These notes report only estimates from a machine-learned model of what the named methods would give, not calculations or measurements. Some random noise has been added.

We consider the Cu(111)/Ta-terminated TaN(0001) (tungsten carbide type) interface after the addition of 5.8 atoms of F per square nanometre (remark: not checked against measurements), for which the ML-predicted r2SCAN work of separation after relaxation is 1.3 J/m².
This section concerns lithium metasilicate-type Li2SiO3(100) coated with Cu(111), with a sheet density of 5.4e14 C atoms per cm² at the boundary (remark: this method failed a lab check: a work of adhesion's change between two substrates), whose impurity-modified work of separation in ML-predicted r2SCAN+rVV10 is 0.49 J/m².
With exchange and correlation described by ML-predicted r2SCAN, the interfacial work of separation (both surfaces relaxed, impurity retained by the one that binds it more strongly) for an overlayer of Sn(100) on ruthenium diboride-type OsB2(210) with F at a coverage of 0.50 ML at the buried interface (remark: not checked against measurements) is 0.85 J/m².
ML-predicted r2SCAN predicts the relaxed separation energy per unit area for In2O3(110) (bixbyite type) covered first with 11.0 atoms of Mn per square nanometre and then with CuPd(110) (remark: not checked against measurements) to be about 2.8 J/m².
In this work, the work of separation (relaxed, with the impurity staying on whichever surface gives the lower energy) for a layer of W(110) on a substrate of ζ-Fe2N-type V2C(111) with 0.38 ML of B sandwiched between them (remark: this method has passed no lab check, and failed one on pairs that react) at the ML-predicted r2SCAN+rVV10 level is about 5.1 J/m².
With the ML-predicted r2SCAN functional, the relaxed work of separation for a film of TiN(001) on FeB-type TiB(210) with S impurities at 1.0e15 cm⁻² at the interface (remark: not checked against measurements) works out to about 0.5 J/m².
When Sn(100) on W-terminated CuAl2-type W2B(001) with Cl impurities at 1.2e15 cm⁻² between them (remark: this method has passed no lab check, and failed one on pairs that react) is treated with ML-predicted r2SCAN+rVV10, the separation energy per unit area (after relaxation, impurity kept on the side that minimizes the energy) is 0.41 J/m².
For the relaxed work of separation of Pd(111) bonded to CrB-type VB(111) with an amount of C equivalent to 0.62 ML in between (remark: this method has passed no lab check, and failed one on pairs that react), ML-predicted r2SCAN+rVV10 yields 2.9 J/m².
ML-predicted r2SCAN+rVV10 puts the relaxed work of separation for Bi(0001) bonded to Sc-terminated aluminium diboride-type ScB2(0001) with Si at 5.4 atoms per nm² in between (remark: this method has passed no lab check, and failed one on pairs that react) at about 1.1 J/m².
With exchange and correlation described by ML-predicted r2SCAN, the work of separation after relaxation for the TiAl(101)/Al-terminated 211 MAX-type V2AlC(0001) stack with F at an areal density of 6.0 nm^-2 between the layers (remark: not checked against measurements) is 0.7 J/m².
The ML-predicted r2SCAN functional places the relaxed work of separation (cost per unit area of detaching the film, with the impurity on the more favourable face) for the CuAu(101)/rutile-type SnO2(101) stack with C at 12.5 atoms per nm² between the layers (remark: not checked against measurements) at 0.2 J/m².
The ML-predicted r2SCAN+rVV10 result for the relaxed work of separation of Pb(001)/ζ-Fe2N-type Mo2C(101) with 8.6e14 B atoms per square centimetre between film and substrate (remark: this method has passed no lab check, and failed one on pairs that react) is 1.0 J/m².
Applied to NiAl(110) on aluminium diboride-type YB2(10-11) with N at 8.4 atoms per nm² between them (remark: not checked against measurements), ML-predicted r2SCAN gives the work of separation (relaxed, with the impurity staying on whichever surface gives the lower energy) as 1.5 J/m².
The ML-predicted r2SCAN data give the relaxed separation work for Pd(001)/bixbyite-type Y2O3(110) with 2.5 P atoms per square nanometre between film and substrate (remark: not checked against measurements) as 1.1 J/m².
